- Al(001) on Ti-ended Ti2SC(0001) (211 MAX structure): ML-r2SCAN+rVV10 equilibrium interfacial distance d0 2.2 angstrom
- monoclinic TiCaO₄ (space group P2/c): ML-r2SCAN+U and HSE06 sum of IR intensities 4933 km/mol
- hexagonal SrAg₃In₂ (space group P6₃/mmc): ML-DFT (r2SCAN) ρλ product along the best axis 13 ×10⁻¹⁶ Ω m²
- UAl3Fe6Sb3Pd29 (space group P4/mmm): ML-DFT (r2SCAN) maximum plasma energy ħω_p 2.6 eV